Learned estimates of DFT results (not simulated directly).

We ran ML-r2SCAN+rVV10 shifted to the HSE06 gap on UHI2 in Cm and found that its onset of direct absorption at 1 per μm is 2.09 eV.
We ran ML-r2SCAN shifted to the HSE06 gap on Ba5Ce2MgSi2S2N8 in C2/m and found that its onset of direct absorption at 1 per μm is 2.36 eV.
When Ge12Si12O47Se in P1 is calculated with ML-r2SCAN shifted to the HSE06 gap, the onset of direct absorption at 1 per μm is 5.12 eV.
When Ba2Ta4In5AuSe16 in P21/c is calculated with ML-r2SCAN+rVV10 shifted to the HSE06 gap, the onset of direct absorption at 1 per μm is 1.44 eV.
We ran ML-r2SCAN shifted to the HSE06 gap on Sm4TiTl2Mo4O21 in P-3m1 and found that its onset of direct absorption at 1 per μm is 4.21 eV.
We ran ML-r2SCAN+rVV10 shifted to the HSE06 gap on InAsO2S2 in C2 and found that its onset of direct absorption at 1 per μm is 3.42 eV.
When C2H5BrN6PbS in P21/c is calculated with ML-r2SCAN shifted to the HSE06 gap with spin–orbit coupling, the onset of direct absorption at 1 per μm is 3.70 eV.
We ran ML-r2SCAN shifted to the HSE06 gap on SrHf2Ti2Cd3O12 in P-1 and found that its onset of direct absorption at 1 per μm is 4.43 eV.